Rough figures, taken from calculations and perturbed at random.

For a system consisting of Zn on Ga's site next to a vacancy of Sb in zinc-blende GaSb (F-43m) (remark: v_Sb can rearrange into a lower defect), the approximate DFT-HSE06 binding energy (positive if they attract) (between neutral defects) is about 1.16 eV.
This section concerns Ru in an hcp Co matrix (T = 450 K), whose free energy of segregation to grain boundaries in approximate DFT-r2SCAN is about 0.0 eV.
System: diffusion of the C<sub>N</sub>-V<sub>N</sub> complex in orthorhombic Si<sub>2</sub>N<sub>2</sub>O (net charge 0); functional: approximate DFT-HSE06; top of the highest hop in which the guest moves: about 4.91 eV.
Question: For substitutional B on Si site 7 (4 Ti, 2 Ge and 2 Si neighbors) in the amorphous Ti<sub>0.33</sub>(Si,Ge)0.67 contact layer on Si<sub>0.5</sub>Ge<sub>0.5</sub> (sample 4), what is the shift of the electron barrier in approximate r²SCAN (VASP, relaxed)? Answer: about 0.01 eV.
Within the approximate r²SCAN+rVV10 with HSE06 band edges approximation, the conduction offset (film less substrate) for the I4/m Ba<sub>2</sub>CaWO<sub>6</sub>(112)/R-3m Ba<sub>2</sub>NF(10-14) interface takes the value -0.15 eV.
